At the ML-r²SCAN+rVV10 level, CuBiCsCl<sub>6</sub> (C2) shows an average electron effective mass of 23.4 m₀. At the ML-r²SCAN+rVV10 with HSE06 band edges level, Cmc21 SrBi2Ta2O9(100) on Cmce P(010) shows a hole barrier from SrBi<sub>2</sub>Ta<sub>2</sub>O<sub>9</sub> into P of -3.32 eV.